A fitted model's guesses for real and hypothetical materials:

P6̄m2 tungsten mononitride (0001) on top of P2₁2₁2₁ rubidium pentasulfide (001) / ML-r2SCAN+rVV10 (remark: this method failed a lab check) / work of separation: 3.22 J/m²
AuGa₂ (I4₁/amd, No. 141), neutral Au vacancy (VAu), at the Au-rich extreme / ML-DFT (r2SCAN) / ΔE_f: 1.05 eV
MgTi₅MnBiO₁₃ (P2₁, No. 4) / ML-r2SCAN+U / formation energy: -2.94 eV/atom
Ag with Cr in solid solution (450 K) / ML-DFT (r2SCAN) / free energy of solute segregation to grain boundaries: -0.04 eV
CuScSnS₄ (Imma, No. 74) / ML-DFT (r2SCAN) / ion-clamped dielectric constant (r²SCAN): 9.7
Ni₂SiSe₂ (P6₃/mmc, No. 194) / ML-r2SCAN+rVV10 / formation energy: -0.42 eV/atom
amorphous Sb41Ti13Te21S25 / ML-r2SCAN+rVV10 (remark: a learned potential made the glass) / formation energy per atom: -0.32 eV/atom
Zn₀.₄₃₇₅Cd₀.₅₆₂₅Se/In₀.₆₈₇₅Al₀.₃₁₂₅As₀.₆₂₅P₀.₃₇₅ heterojunction, pseudomorphic on Zn₀.₃₇₅Cd₀.₆₂₅Se(001) / ML-HSE06 + SOC (remark: this method failed a lab check) / valence-band offset (Zn₀.₄₃₇₅Cd₀.₅₆₂₅Se minus In₀.₆₈₇₅Al₀.₃₁₂₅As₀.₆₂₅P₀.₃₇₅): -0.56 eV